Task: estimate the ML-r²SCAN+U result for MnCo2Sb2O8 in P21.
Answer: tensile modulus 161 GPa

Task: estimate the ML-PBEsol+U result for IrNa₄N₅ in No. 2.
Answer: highest infrared-active longitudinal optical mode frequency 1419 cm^-1